Surrogate-model predictions

Compound, Case, Functional, E_B (neutral) [eV]
diamond, aluminum atom occupying a carbon site next to nickel substituting for carbon, estimated HSE06, 3.06